# Neural-network predictions for known or invented materials (not calculations)

## NiPtTi₂ (P4mm)
ML-r²SCAN results
energy of the lowest plasmon mode: 13.0 eV

## BaAu₂BiP (P2₁/m)
ML-r2SCAN+rVV10 results
energy of the lowest plasmon mode: 11.5 eV

## Hf₃SnSi₂ (P6₃/mmc)
ML-r²SCAN results
energy of the lowest plasmon mode: 17.7 eV

## Sr5La10Te8As3Pd4 (I4/mmm)
ML-r²SCAN results
energy of the lowest plasmon mode: 11.6 eV

## BaSrFe₅Si₄ (Fmmm)
ML-r²SCAN results
energy of the lowest plasmon mode: 14.2 eV

## W2SbTe3 (Pmn21)
ML-r2SCAN+rVV10 results
energy of the lowest plasmon mode: 19.3 eV

## Sr₆Sb₂O (Pm)
ML-r²SCAN results
energy of the lowest plasmon mode: 9.5 eV

## MnPt₂Al₈ (Immm)
ML-r²SCAN results
energy of the lowest plasmon mode: 18.1 eV